Estimates from a network trained on simulations for possibly hypothetical materials

NH4BAsO4Cl (space group Cc)
functional: ML-hybrid DFT (HSE06)
optical permittivity ε_opt: 2.57